Estimates for ideal, clean interfaces

the rhombohedral Sr2NBr(10-14)/monoclinic YTaO4(010) interface was studied in ML-r2SCAN+rVV10, where its work of separation equals 0.65 J/m².
the tetragonal NbRu(111)/cubic VH2(111) interface was studied in ML-r2SCAN+rVV10, where its work of separation equals 3.43 J/m².
Within ML-r2SCAN+rVV10, P42/mnm RuO2(110) on Fm-3m Al(100) is found to have a work of separation of 3.42 J/m².
Within ML-r2SCAN+rVV10, the hexagonal TaSi2(0001)/cubic Nb3Pt(111) interface is found to have a work of separation of 4.26 J/m².
Within ML-r2SCAN+rVV10, the cubic SrPd2(111)/tetragonal ScPO4(110) interface (remark: this method failed a lab check: work of separation) is found to have a work of separation of 1.2 J/m².
Within ML-r2SCAN+rVV10, the hexagonal LaGa2(10-11)/orthorhombic Pd3Te2(010) interface is found to have a work of separation of 2.17 J/m².
the α-Ti3AlC2(0001)/wurtzite CuI(10-10) interface was studied in ML-r2SCAN+rVV10 (remark: this method failed a lab check: work of separation), where its work of separation equals 2.09 J/m².
the hexagonal PtSn(10-10)/cubic LuPd(100) interface was studied in ML-r2SCAN+rVV10, where its work of separation equals 3.06 J/m².
the rhombohedral Sb(0001)/tetragonal CaHCl(001) interface was studied in ML-r2SCAN+rVV10 (remark: this method failed a lab check: work of separation), where its work of separation equals 0.23 J/m².
Within ML-r2SCAN+rVV10, the orthorhombic TiSi(001)/trigonal CaZn2As2(0001) interface (remark: this method failed a lab check: work of separation) is found to have a work of separation of 1.48 J/m².
Within ML-r2SCAN+rVV10, Pnma MoO3(100) on P6/mmm Li3N(11-20) is found to have a work of separation of 1.66 J/m².
the t-HfO2(001)/tetragonal CuAlS2(110) interface was studied in ML-r2SCAN+rVV10, where its work of separation equals 1.57 J/m².
Within ML-r2SCAN+rVV10, Pm-3m FeRh(110) on P-3m1 TiSe2(0001) is found to have a work of separation of 1.54 J/m².
Within ML-r2SCAN+rVV10, the cubic TiPtGe(110)/cubic antiperovskite K3OI(110) interface is found to have a work of separation of 1.32 J/m².
Within ML-r2SCAN+rVV10, P63/mmc V2GaC(0001) on P63/mcm Ti5Si3(0001) is found to have a work of separation of 4.93 J/m².
Within ML-r2SCAN+rVV10, the rhombohedral Ba3Nb2O8(0001)/hexagonal Na3As(0001) interface is found to have a work of separation of 0.91 J/m².
Within ML-r2SCAN+rVV10, P6/mmm ZrB2(10-11) on Pm-3m Sr3BiN(110) (remark: this method failed a lab check: work of separation) is found to have a work of separation of 1.04 J/m².
the γ-Ni(100)/chalcopyrite CuInTe2(001) interface was studied in ML-r2SCAN+rVV10 (remark: this method failed a lab check: work of separation), where its work of separation equals 2.26 J/m².
Within ML-r2SCAN+rVV10, the tetragonal Cu2ZnSiTe4(110)/tetragonal CdSnP2(110) interface is found to have a work of separation of 0.88 J/m².
Within ML-r2SCAN+rVV10, the tetragonal MnIr(112)/rhombohedral Y6WO12(10-11) interface (remark: this method failed a lab check: work of separation) is found to have a work of separation of 1.87 J/m².
Within ML-r2SCAN+rVV10, the monoclinic SrSiO3(11-1)/α-GaGeTe(0001) interface is found to have a work of separation of 0.25 J/m².
Within ML-r2SCAN+rVV10, the cubic YH2(110)/orthorhombic Sr2PdO3(001) interface (remark: this method failed a lab check: work of separation) is found to have a work of separation of 1.8 J/m².
Within ML-r2SCAN+rVV10, the cubic LaH2(111)/cubic SrTl(111) interface is found to have a work of separation of 1.14 J/m².
the tetragonal Nb5Te4(110)/orthorhombic ScGe(001) interface was studied in ML-r2SCAN+rVV10, where its work of separation equals 1.1 J/m².
Within ML-r2SCAN+rVV10, the CaCu5-type YCo5(10-10)/cubic TiN(100) interface is found to have a work of separation of 2.8 J/m².
Cu(111) on top of Pt-terminated delafossite-structured PtCoO2(0001) was studied in ML-r2SCAN+rVV10 (remark: this method has passed no lab check, and failed one on pairs that react), where its work of separation equals 4.86 J/m².
P6/mmm YCu5(11-21) on I4/mmm TaNi2(112) was studied in ML-r2SCAN+rVV10, where its work of separation equals 4.05 J/m².
P42/mnm MoO2(001) on I-4 Ti3Ge(110) was studied in ML-r2SCAN+rVV10, where its work of separation equals 3.62 J/m².
the L12 ScRh3(111)/γ-Ni(100) interface was studied in ML-r2SCAN+rVV10, where its work of separation equals 4.26 J/m².
Within ML-r2SCAN+rVV10, the cubic ScPd3(111)/CsCl-type TiRe(111) interface is found to have a work of separation of 3.77 J/m².
Within ML-r2SCAN+rVV10, Ag(111) on top of orthorhombic perovskite-structured YAlO3(010) (remark: this method failed a lab check: a work of adhesion's change between two substrates) is found to have a work of separation of 1.4 J/m².
Pnma MoGe2(001) on R-3m Tl2O(0001) was studied in ML-r2SCAN+rVV10 (remark: this method failed a lab check: work of separation), where its work of separation equals 1.13 J/m².